B2 Ir5 Mg2 Sn1 (space group P4/mbm, No. 127), neutral Mg vacancy (VMg), Mg-rich
functional: ML-r²SCAN
change of net moment: 0.00 μB

H6 K2 O6 Pt1 (space group P-3, No. 147), neutral K vacancy (VK), K-rich
functional: ML-r²SCAN
change of net moment: 1.03 μB